Surrogate-model predictions for real and hypothetical materials (not simulated directly)

Rb(NH₃)₂Br (C2/c), interchange of one H atom and one Rb atom, charge: 0
functional: ML-DFT-r2SCAN
formation energy of a close antisite pair: 2.63 eV

Mg₂ZnH₅I (P2/m)
functional: ML-DFT-r2SCAN
CBM effective mass: 0.54 m_e